A fitted model's guesses for materials that may not exist.

Q: What does ML-r2SCAN+rVV10 give for GeSiSe₃ (#162)?
A: The shear modulus is 15.4 GPa.

Q: What does ML-r2SCAN+U give for Fe₃WP₆S₂₄ (#146)?
A: The shear modulus is 11.3 GPa.

Task: estimate the ML-r2SCAN meta-GGA result for Zn₄Ni₄Sc₃ (#71).
Answer: shear modulus 32.6 GPa

Task: estimate the ML-r2SCAN meta-GGA result for Cs2AuBrF8 (Immm).
Answer: shear modulus 7.1 GPa